Formula  Symmetry  Functional  Debye temp. (from avg. phonon frequency) [K]
Ba₂S₅Y₂  Pmc2₁, orthorhombic  ML-r2SCAN+rVV10  325
Sc6Ni16Si7  Fm-3m  ML-DFT (r2SCAN)  443
CdNa₂SSnTe₃  C2, monoclinic  ML-r2SCAN+rVV10  235
CdMn₃Te₄  P4̄m2, tetragonal  ML-r2SCAN+rVV10  231
BS  R-3m  ML-r2SCAN+rVV10  963
aluminogermanate sodalite Al₃ClGe₃Li₄O₁₂  -  ML-DFT (r2SCAN)  826
cadmium titanate  R3̄, rhombohedral  ML-DFT (r2SCAN)  657
Ag2MnF6  P-3  ML-r2SCAN+U  487